A fitted model's guesses for possibly hypothetical materials:

| crystal | symmetry | functional | predicted spin-orbit-corrected direct band-gap energy [eV] |
|---|---|---|---|
| InSbO3 | #33 | ML-r2SCAN+rVV10 | 2.99 |
| PbCd2SiP4 | #9 | ML-r2SCAN meta-GGA | 0.69 |
| CsLiThSe3 (cesium lithium thorium selenide) | #63 | ML-r2SCAN+rVV10 | 2.76 |
| KAgHfSeS2 | P21/m | ML-r2SCAN meta-GGA | 0.90 |
| Zr2SnO6 (zirconium tin oxide) | #12 | ML-HSE06 hybrid DFT | 4.68 |
| Cs3TlW2S8 | P-3m1 | ML-HSE06 hybrid DFT | 2.72 |
| KLi4AuO4 (potassium lithium gold oxide) | #12 | ML-r2SCAN meta-GGA | 2.64 |
| BiCu8Sb7Te16F8 | #31 | ML-HSE06 hybrid DFT | 0.82 |
| Rb2CdPbCl6 (rubidium cadmium lead chloride) | #11 | ML-r2SCAN+rVV10 | 3.46 |
| CdRb2Te5AsS2 | #8 | ML-GW (G0W0@r2SCAN) | 1.42 |
| Na2LiAsS4 | I-4 | ML-r2SCAN meta-GGA | 2.43 |
| Fr2S2O7 | #2 | ML-GW (G0W0@r2SCAN) | 8.41 |
| TlBa2BiO5 | Ima2 | ML-HSE06 hybrid DFT | 1.95 |
| NaSb (sodium antimonide) | #14 | ML-HSE06 hybrid DFT | 1.02 |
| Tl3CrS3 (thallium chromium sulfide) | #11 | ML-HSE06 hybrid DFT | 1.26 |
| RaMg2S3 (radium magnesium sulfide) | #71 | ML-r2SCAN+rVV10 | 2.90 |